Estimated by a model fitted to DFT

We ran estimated r2SCAN+rVV10 on a film of CuAl2(110) on Cu2O(110) (remark: this method failed a lab check: work of separation) and found that its work of separation is 2.21 J/m².

When a film of WC(10-11) on YMg(110) is calculated with estimated r2SCAN+rVV10, the work of separation is 3.15 J/m².

When Fd-3m YNi2(100) on Fm-3m ThN(100) is calculated with estimated r2SCAN+rVV10, the work of separation is 2.65 J/m².

When a film of CoGa3(001) on KGa3(112) is calculated with estimated r2SCAN+rVV10 (remark: this method failed a lab check: work of separation), the work of separation is 2 J/m².

When a film of ZrB12(100) on Bi3Se4(0001) is calculated with estimated r2SCAN+rVV10, the work of separation is 1.27 J/m².

When a film of TiAl3(001) on TaAs(001) is calculated with estimated r2SCAN+rVV10, the work of separation is 4.39 J/m².

When I4/mmm ZrH2(101) on P6/mmm NdGa2(10-11) is calculated with estimated r2SCAN+rVV10, the work of separation is 1.9 J/m².

When Cmcm La3TaO7(100) on Fm-3m BaO(100) is calculated with estimated r2SCAN+rVV10, the work of separation is 0.9 J/m².

We ran estimated r2SCAN+rVV10 on I4/mcm Hf2Si(211) on R-3m NaInSe2(10-14) (remark: this method failed a lab check: work of separation) and found that its work of separation is 1.7 J/m².

We ran estimated r2SCAN+rVV10 on a film of CsH(100) on CaCd2P2(0001) and found that its work of separation is 0.63 J/m².

When a film of YAg(100) on cubic CuI(100) is calculated with estimated r2SCAN+rVV10 (remark: this method failed a lab check: work of separation), the work of separation is 1.54 J/m².

We ran estimated r2SCAN+rVV10 on a film of Co2MnSn(100) on CoPt(001) and found that its work of separation is 4.55 J/m².

We ran estimated r2SCAN+rVV10 on a film of HoTe(100) on CdTe(100) (remark: this method failed a lab check: work of separation) and found that its work of separation is 0.63 J/m².

We ran estimated r2SCAN+rVV10 on a film of TaB2(10-12) on BaF2(110) (remark: this method failed a lab check: work of separation) and found that its work of separation is 1.14 J/m².

When a film of NbGe2(0001) on Au(110) is calculated with estimated r2SCAN+rVV10, the work of separation is 2.58 J/m².

We ran estimated r2SCAN+rVV10 on a film of ZrB12(110) on TeO3(01-12) (remark: this method failed a lab check: work of separation) and found that its work of separation is 4.95 J/m².

When a film of cubic GeTe(100) on OsAl2(001) is calculated with estimated r2SCAN+rVV10, the work of separation is 1.36 J/m².

When a film of TaN(10-10) (P-6m2) on Ga(111) is calculated with estimated r2SCAN+rVV10, the work of separation is 1.49 J/m².

We ran estimated r2SCAN+rVV10 on a film of Hf(10-11) on W5Si3(100) and found that its work of separation is 3.69 J/m².

We ran estimated r2SCAN+rVV10 on a film of CuAu(110) on TiSe2(0001) and found that its work of separation is 1.02 J/m².

When a film of Er(0001) on TiS2(0001) is calculated with estimated r2SCAN+rVV10 (remark: this method failed a lab check: work of separation), the work of separation is 3.55 J/m².

When a film of hexagonal ZnS(10-10) [4H polytype] on SrZnO2(100) is calculated with estimated r2SCAN+rVV10, the work of separation is 0.68 J/m².

When P-3m1 Ti2O(0001) on F-43m AlAs(110) is calculated with estimated r2SCAN+rVV10 (remark: this method failed a lab check: work of separation), the work of separation is 2.73 J/m².

We ran estimated r2SCAN+rVV10 on P4/mmm NbIr(101) on Pm-3m YAg(100) and found that its work of separation is 3.57 J/m².

We ran estimated r2SCAN+rVV10 on I4/mcm TiSb2(110) on C2/m AlNbO4(001) (remark: this method failed a lab check: work of separation) and found that its work of separation is 0.4 J/m².

When a film of Ti(0001) on InF3(01-12) is calculated with estimated r2SCAN+rVV10 (remark: this method failed a lab check: work of separation), the work of separation is 4.39 J/m².

When a film of Bi3Se4(0001) on Cu3Al(100) is calculated with estimated r2SCAN+rVV10, the work of separation is 1.01 J/m².

When Pm-3m LaZn(111) on P6/mmm TiB2(10-11) is calculated with estimated r2SCAN+rVV10, the work of separation is 2.7 J/m².

When a film of AgAlO2(10-10) on CsF(100) is calculated with estimated r2SCAN+rVV10, the work of separation is 0.32 J/m².

When I4/mcm Mo2B(211) on Pm-3m KMgF3(100) is calculated with estimated r2SCAN+rVV10 (remark: this method failed a lab check: work of separation), the work of separation is 0.69 J/m².

We ran estimated r2SCAN+rVV10 on a film of TiSi2(010) (Cmcm) on Bi12SiO20(100) (remark: this method failed a lab check: work of separation) and found that its work of separation is 2.1 J/m².

When Fddd TiSi2(111) on P-6m2 WN(10-10) is calculated with estimated r2SCAN+rVV10, the work of separation is 1.34 J/m².